## tetragonal Hg2Mn3Ba3As3 (P4/nmm)
ML-DFT-r2SCAN results
stiffness matrix element C13: 24 GPa

## monoclinic Np2Cl8F (Pm)
ML-r2SCAN+rVV10 results
predicted minimum direct band gap: 0.58 eV